Machine-learning estimates, not calculations

| Compound | Functional | Remark | Work of separation [J/m²] |
|---|---|---|---|
| Be (0001) in contact with CaF2 (110) | ML-estimated r²SCAN+rVV10 | this method failed a lab check: a work of adhesion's change between two substrates | 0.35 |
| Pd3Sn (111) (Pm-3m)/Ti3Ge (101) (I-4) junction | ML-estimated r²SCAN+rVV10 | - | 3.42 |
| Bi2O2Te (103) (I4/mmm)/KH (110) (Fm-3m) junction | ML-estimated r²SCAN+rVV10 | - | 0.64 |
| Mo2C (111) (Pbcn)/HoN (100) (Fm-3m) junction | ML-estimated r²SCAN+rVV10 | this method failed a lab check: work of separation | 2.82 |
| CuS (0001) (P6_3/mmc)/Ir (111) (Fm-3m) junction | ML-estimated r²SCAN+rVV10 | - | 2.41 |
| YGa2 (10-11) (P6/mmm)/Hf (0001) (P6_3/mmc) junction | ML-estimated r²SCAN+rVV10 | - | 3.06 |
| BaMoO3 (110) (Pm-3m)/Sb2S3 (100) (Pnma) junction | ML-estimated r²SCAN+rVV10 | this method failed a lab check: work of separation | 0.88 |
| PdHg (101) (P4/mmm)/Fe3Al (100) (Fm-3m) junction | ML-estimated r²SCAN+rVV10 | - | 2.65 |
| Cr3C (010) (Pnma)/Ni3B (001) (Pnma) junction | ML-estimated r²SCAN+rVV10 | - | 5.75 |
| Mg3NF3 (100) (Pm-3m)/CdSiAs2 (101) (I-42d) junction | ML-estimated r²SCAN+rVV10 | - | 0.4 |
| ScNbO4 (010) (P2/c)/SrO2 (001) (I4/mmm) junction | ML-estimated r²SCAN+rVV10 | - | 1.02 |
| BaZnO2 (10-10) (P3_121)/AgBr (111) (Fm-3m) junction | ML-estimated r²SCAN+rVV10 | - | 0.92 |